Machine-learning estimates, not calculations

With ML-r2SCAN, we obtain for interstitial Cr diffusion in Si3N4 in P63/m (β-phase, charge +3) a migration barrier of 0.53 eV. With estimated HSE06, we obtain for As migration by the interstitial mechanism in SnO2 in P42/mnm (rutile, charge +1) an energy barrier for diffusion (excluding formation) of 0.8 eV. Calculations on Ru_C + V_C complex carrying total charge -2 in SiC (4H) with surrogate r2SCAN yield a migration enthalpy of 4.05 eV. Calculations on I in interstitial configuration in charge state +3 in HfO2 (polar orthorhombic) with surrogate r2SCAN yield a diffusion barrier of 1.78 eV. With surrogate r2SCAN, we obtain for P migration by the interstitial mechanism in Y2O3 in Ia-3 (bixbyite, charge +5) a migration barrier of 2.74 eV. With ML-estimated r2SCAN, we obtain for interstitial Ta carrying total charge +3 in In2O3 (bixbyite) a migration enthalpy of 1.79 eV. Calculations on vanadium migration by the interstitial mechanism in GeO2 in P3121 (α-quartz, charge 0) with surrogate HSE yield a migration barrier of 0.67 eV. With surrogate r2SCAN, we obtain for the Si_Zn-V_Zn pair with charge -2 in zinc-blende ZnTe a kinetic barrier to long-range diffusion of 1.72 eV. Calculations on the -1 state of As_Sc + V_Sc complex in Sc2O3 (bixbyite) with ML-r2SCAN yield a migration barrier of 2.64 eV. Calculations on the W_Al-V_Al pair carrying total charge -2 in Al2O3 (corundum) with ML-r2SCAN yield a migration barrier of 2.82 eV. Calculations on Si-site Pt with an adjacent Si vacancy in fluorite-type CoSi2 with surrogate r2SCAN yield a diffusion barrier of 2.16 eV. Calculations on substitutional Zn on the Zr sublattice diffusing with a Zr vacancy in charge state -6 in ZrO2 (monoclinic) with ML-estimated r2SCAN yield an activation energy for migration of 2.07 eV. With surrogate HSE06, we obtain for the Te interstitial, q = +2 in Si2N2O in Cmc21 (orthorhombic) a migration energy of 1.05 eV. Calculations on P migration by the interstitial mechanism in ZnSe in F-43m (zinc-blende, charge 0) with surrogate HSE06 yield a hopping barrier for long-range diffusion of 0.74 eV. With ML-estimated HSE06, we obtain for interstitial Co [+1] in crystalline InGaZnO4, with Ga and Zn ordered in rows a migration barrier of 0.45 eV. Calculations on migration of interstitial Au in YF3 in Pnma (orthorhombic, charge -1) with ML-r2SCAN yield a migration barrier of 1 eV. Calculations on interstitial Cr atoms in charge state +1 in garnet Y3Al5O12 with ML-HSE06 yield a migration energy of 0.6 eV. Calculations on diffusing Pt interstitials in the +2 charge state in fluorite CaF2 with ML-HSE06 yield a hopping barrier for long-range diffusion of 2.11 eV. Calculations on mobile interstitial Zr with charge +4 in GaAs in F-43m (zinc-blende) with ML-estimated r2SCAN yield a long-range migration barrier of 2.05 eV. Calculations on migration of interstitial Hf in GaP in F-43m (zinc-blende, charge 0) with estimated r2SCAN yield a migration barrier of 1.58 eV. Calculations on Ar in interstitial configuration carrying total charge 0 in CdTe in F-43m (zinc-blende) with ML-predicted r2SCAN yield an energy barrier for diffusion (excluding formation) of 0.74 eV. Calculations on the Fe_Mg-V_Mg pair, q = 0 in rock-salt MgO with estimated r2SCAN yield a migration barrier of 2.66 eV. Calculations on interstitial Co diffusion in ZnO in P63mc (wurtzite, charge 0) with ML-predicted r2SCAN yield a migration barrier of 0.5 eV. With ML-predicted r2SCAN, we obtain for the -1 state of vacancy-mediated As_O (V_O partner) in litharge-type SnO a kinetic barrier to long-range diffusion of 2.67 eV. With ML-predicted r2SCAN, we obtain for Cu interstitial with charge +3 in TiO2 (rutile) a migration barrier of 0.41 eV. Calculations on Sb_i carrying total charge -1 in Ga2O3 (β-phase) with ML-predicted r2SCAN yield a migration barrier of 0.44 eV. With ML-predicted r2SCAN, we obtain for migration of interstitial B in WSe2 in P63/mmc (bulk 2H, charge +3) a hopping barrier for long-range diffusion of 1.12 eV.